the interface of PbTiO$_3$ with Pb$_{0.5}$Ca$_{0.5}$SnO$_3$ on SrZrO$_3$(001) was studied in an ML model of a dielectric-dependent hybrid+SOC (remark: this method failed a lab check), where its valence-band offset (PbTiO$_3$ minus Ca$_{0.5}$Pb$_{0.5}$SnO$_3$) equals 0.52 eV. Within an ML model of a dielectric-dependent hybrid+SOC, the interface of β-Ga$_{1.5}$Al$_{0.5}$O$_3$ with β-In$_{0.25}$Al$_{0.75}$GaO$_3$ on β-Al$_{0.25}$In$_{0.25}$Ga$_{1.5}$O$_3$(010) (remark: this method failed a lab check) is found to have a valence-band offset (β-Al$_{0.5}$Ga$_{1.5}$O$_3$ minus β-Al$_{0.75}$In$_{0.25}$GaO$_3$) of 0.07 eV. Within ML-r²SCAN, HfAl2Si (Cmcm) (remark: without LO-TO splitting) is found to have an ω$_{max}$(Γ) of 409 1/cm. Nb and K on each other's sites in Nb2K2O2SeS (P4mm) (charge: 0) was studied in ML-r²SCAN, where its energy cost of swapping two nearby atoms equals 5.76 eV.